Machine-learning estimates, not calculations

## NiTe₂(0001) (P-3m1)/ZrSi₂(001) (Cmcm) interface
ML-r2SCAN+rVV10 results
work of separation: 1.08 J/m2

## TiAl₃(101) (I4/mmm)/SrCO₃(101) (Pnma) interface
ML-r2SCAN+rVV10 results
remark: this method failed a lab check: work of separation
work of separation: 0.83 J/m2

## Er(0001) (P6₃/mmc)/ZrGe₂(001) (Cmcm) interface
ML-r2SCAN+rVV10 results
work of separation: 2.89 J/m2

## PbI₂(0001) (P6₃mc)/BaH₂(001) (Pnma) interface
ML-r2SCAN+rVV10 results
work of separation: 0.23 J/m2

## AuZn(110) (Pm-3m)/NiS(02-21) (R3m) interface
ML-r2SCAN+rVV10 results
work of separation: 1.51 J/m2

## MoO₂(001) (P4₂/mnm)/BaGeF₆(01-12) (R-3m) interface
ML-r2SCAN+rVV10 results
remark: this method failed a lab check: work of separation
work of separation: 1.04 J/m2

## Ce(001) on La₂SiO₅(100)
ML-r2SCAN+rVV10 results
remark: this method failed a lab check: a work of adhesion's change between two substrates
work of separation: 1.22 J/m2

## TiTc(110) (Pm-3m)/WB(112) (I4₁/amd) interface
ML-r2SCAN+rVV10 results
work of separation: 5.21 J/m2

## P-3m1 Er2O2Se(0001) on C2/m AlNbO4(20-1)
ML-r2SCAN+rVV10 results
work of separation: 0.72 J/m2

## P21/m Ir4Si5(10-1) on R-3 BaSnF6(11-20)
ML-r2SCAN+rVV10 results
remark: this method failed a lab check: work of separation
work of separation: 0.51 J/m2

## Ir(110) (Fm-3m)/VNi₃(101) (I4/mmm) interface
ML-r2SCAN+rVV10 results
work of separation: 6.95 J/m2

## Zr₅Al₃C(10-11) (P6₃/mcm)/CsF(110) (Fm-3m) interface
ML-r2SCAN+rVV10 results
remark: this method failed a lab check: work of separation
work of separation: 1 J/m2

## Ba₂HfS₄(001) (I4/mmm)/K₂PtS₂(001) (Immm) interface
ML-r2SCAN+rVV10 results
work of separation: 0.43 J/m2

## TaS₂(0001) (P6₃/mmc)/Ir(111) (Fm-3m) interface
ML-r2SCAN+rVV10 results
work of separation: 1.75 J/m2

## MgTe₂O₅(001) (Pbcn)/LiOH(001) (P4/nmm) interface
ML-r2SCAN+rVV10 results
work of separation: 0.21 J/m2

## Fm-3m ThN(111) on Im-3m Mo(110)
ML-r2SCAN+rVV10 results
work of separation: 3.67 J/m2

## Au(100) (Fm-3m)/Gd₃BiO₃(20-1) (C2/m) interface
ML-r2SCAN+rVV10 results
remark: this method failed a lab check: work of separation
work of separation: 2.18 J/m2

## Be(0001) (P6₃/mmc)/MnO₂(100) (P4₂/mnm) interface
ML-r2SCAN+rVV10 results
remark: this method failed a lab check: work of separation
work of separation: 2.33 J/m2

## Fm-3m LaMg3(110) on P-3m1 MgI2(0001)
ML-r2SCAN+rVV10 results
remark: this method failed a lab check: work of separation
work of separation: 0.24 J/m2

## TaB(010) (Cmcm)/K₂PdCl₄(001) (P4/mmm) interface
ML-r2SCAN+rVV10 results
remark: this method failed a lab check: work of separation
work of separation: 0.43 J/m2

## Pt(111) (Fm-3m)/CaPdF₆(11-20) (R-3) interface
ML-r2SCAN+rVV10 results
remark: this method failed a lab check: work of separation
work of separation: 1.13 J/m2

## Ni(110) (Fm-3m)/NbN(100) (Fm-3m) interface
ML-r2SCAN+rVV10 results
work of separation: 2.62 J/m2

## GeS(100) (Pnma)/LaN(100) (Fm-3m) interface
ML-r2SCAN+rVV10 results
work of separation: 0.94 J/m2

## P4/nmm Ta2Se(001) on I4/mcm BaTe2(112)
ML-r2SCAN+rVV10 results
remark: this method failed a lab check: work of separation
work of separation: 0.42 J/m2